# Values estimated by a neural network for materials that may not exist

We ran ML-r²SCAN+U on MgNiZrO4 [Pmma, orthorhombic] and found that its elastic constant (C13) is 115 GPa.
We ran ML-r2SCAN meta-GGA on Fe4ZrGe [C2/m] and found that its elastic constant (C13) is 91 GPa.
We ran ML-r2SCAN meta-GGA on Au3Zn8 [Immm, orthorhombic] and found that its elastic constant (C13) is 90 GPa.
We ran ML-r2SCAN meta-GGA on Ba3Ta9BiO20 [P21/c] and found that its elastic constant (C13) is 99 GPa.
When ZrNiGa [P-62c, hexagonal] is calculated with ML-r2SCAN meta-GGA, the elastic constant (C13) is 122 GPa.
When HfSbN3 [C2/c, monoclinic] is calculated with ML-r2SCAN meta-GGA, the elastic constant (C13) is 94 GPa.
We ran ML-r2SCAN meta-GGA on CoNi [P4/mmm, tetragonal] and found that its elastic constant (C13) is 173 GPa.
We ran ML-r²SCAN+rVV10 on LaPTeS3 [C2/m, monoclinic] and found that its elastic constant (C13) is 16 GPa.
We ran ML-r2SCAN meta-GGA on Mg2Hf3Ta3N8 [Fmmm] and found that its elastic constant (C13) is 155 GPa.
When Zr4Ga2GeN [P-3m1, trigonal] is calculated with ML-r2SCAN meta-GGA, the elastic constant (C13) is 94 GPa.
We ran ML-r2SCAN meta-GGA on Nb4PtS8 [R3m, rhombohedral] and found that its elastic constant (C13) is 40 GPa.
When Ca7CdZr12O32 [Cm] is calculated with ML-r2SCAN meta-GGA, the elastic constant (C13) is 85 GPa.
We ran ML-r2SCAN meta-GGA on Sc2NaN [P63/mmc] and found that its elastic constant (C13) is 7 GPa.
We ran ML-r2SCAN meta-GGA on As4RhIr3 [P4/mmm, tetragonal] and found that its elastic constant (C13) is 142 GPa.
We ran ML-r2SCAN meta-GGA on LaMgSi2Pd8Au12 [R-3m, rhombohedral] and found that its elastic constant (C13) is 115 GPa.
When Zr2CSe [R3m, rhombohedral] is calculated with ML-r2SCAN meta-GGA, the elastic constant (C13) is 92 GPa.
When Sr3Y3SeS2O18 [I4/mmm, tetragonal] is calculated with ML-r2SCAN meta-GGA, the elastic constant (C13) is 58 GPa.
We ran ML-r2SCAN meta-GGA on Ni2WAl [P4/mmm, tetragonal] and found that its elastic constant (C13) is 189 GPa.
When Sr3In2O6 [P21/m, monoclinic] is calculated with ML-r2SCAN meta-GGA, the elastic constant (C13) is 59 GPa.
When Ti2BiRh9 [P4/mmm, tetragonal] is calculated with ML-r2SCAN meta-GGA, the elastic constant (C13) is 179 GPa.
When BaMnGe2O7 [C2, monoclinic] is calculated with ML-r²SCAN+U, the elastic constant (C13) is 79 GPa.
We ran ML-r2SCAN meta-GGA on ordered Ba0.5Ca0.5Pd [P21/m, monoclinic] and found that its elastic constant (C13) is 28 GPa.
We ran ML-r2SCAN meta-GGA on Rh2TiZn [P4/mmm, tetragonal] and found that its elastic constant (C13) is 168 GPa.
We ran ML-r²SCAN+rVV10 on Hg4Pd2SeO2 [C2/m, monoclinic] and found that its elastic constant (C13) is 43 GPa.